{"compound": "Sr2Au4InAl3", "space_group": "P-4m2", "method": "ML-DFT (r2SCAN)", "imaginary part of the interband dielectric function at 5 eV": 5.64}
{"compound": "BaCaAu2Si2", "space_group": "P-3m1", "method": "ML-DFT (r2SCAN)", "imaginary part of the interband dielectric function at 5 eV": 7.00}
{"compound": "LiSn5HPdPt", "space_group": "Cmmm", "method": "ML-DFT (r2SCAN)", "imaginary part of the interband dielectric function at 5 eV": 5.83}
{"compound": "WRh3Zn2", "space_group": "#123", "method": "ML-DFT (r2SCAN)", "imaginary part of the interband dielectric function at 5 eV": 9.1}
{"compound": "Zr4MoPd3", "space_group": "P4/mmm", "method": "ML-DFT (r2SCAN)", "imaginary part of the interband dielectric function at 5 eV": 11.8}
{"compound": "CaPt2In2", "space_group": "#129", "method": "ML-DFT (r2SCAN)", "imaginary part of the interband dielectric function at 5 eV": 5.19}
{"compound": "ZrTi7Nb7VGe8", "space_group": "#25", "method": "ML-DFT (r2SCAN)", "imaginary part of the interband dielectric function at 5 eV": 10.3}
{"compound": "La2BiTe", "space_group": "#123", "method": "ML-r2SCAN+rVV10", "imaginary part of the interband dielectric function at 5 eV": 9.5}
{"compound": "Ti2CrTcP5", "space_group": "#189", "method": "ML-DFT (r2SCAN)", "imaginary part of the interband dielectric function at 5 eV": 11.7}
{"compound": "InCTe", "space_group": "#187", "method": "ML-r2SCAN+rVV10", "imaginary part of the interband dielectric function at 5 eV": 9.0}
{"compound": "ordered Mg3.5Zn3.5V", "space_group": "#225", "method": "ML-DFT (r2SCAN)", "imaginary part of the interband dielectric function at 5 eV": 3.74}
{"compound": "Mn2Pt5Sn", "space_group": "#55", "method": "ML-DFT (r2SCAN)", "imaginary part of the interband dielectric function at 5 eV": 7.35}
{"compound": "Cr4RuC4", "space_group": "#160", "method": "ML-DFT (r2SCAN)", "imaginary part of the interband dielectric function at 5 eV": 12.2}
{"compound": "Hf10Nb6C15", "space_group": "Im-3m", "method": "ML-DFT (r2SCAN)", "imaginary part of the interband dielectric function at 5 eV": 10.3}
{"compound": "AuAg6Zn5", "space_group": "Immm", "method": "ML-DFT (r2SCAN)", "imaginary part of the interband dielectric function at 5 eV": 3.41}
{"compound": "Nd2BN2", "space_group": "I4/mmm", "method": "ML-DFT (r2SCAN)", "imaginary part of the interband dielectric function at 5 eV": 5.39}
{"compound": "Ni7ZnSb2", "space_group": "I4/mmm", "method": "ML-DFT (r2SCAN)", "imaginary part of the interband dielectric function at 5 eV": 6.43}
{"compound": "Sr2Au3Sn", "space_group": "#44", "method": "ML-DFT (r2SCAN)", "imaginary part of the interband dielectric function at 5 eV": 5.30}
{"compound": "Sc2MoGe5", "space_group": "#107", "method": "ML-DFT (r2SCAN)", "imaginary part of the interband dielectric function at 5 eV": 12.1}
{"compound": "Ti2TeAsSe8", "space_group": "C2/m", "method": "ML-DFT (r2SCAN)", "imaginary part of the interband dielectric function at 5 eV": 8.09}
{"compound": "LaY2Ni2", "space_group": "#15", "method": "ML-DFT (r2SCAN)", "imaginary part of the interband dielectric function at 5 eV": 5.47}
{"compound": "Pd3Pt4Si2", "space_group": "#12", "method": "ML-DFT (r2SCAN)", "imaginary part of the interband dielectric function at 5 eV": 6.72}
{"compound": "CuAgZn5", "space_group": "P4/mmm", "method": "ML-DFT (r2SCAN)", "imaginary part of the interband dielectric function at 5 eV": 3.10}
{"compound": "NiAgTe3P", "space_group": "#2", "method": "ML-r2SCAN+rVV10", "imaginary part of the interband dielectric function at 5 eV": 7.27}